ML-DFT-r2SCAN predicts that the (01-11) surface of Mg2InBi2 (space group P-3m1) has a surface energy of 0.29 J/m².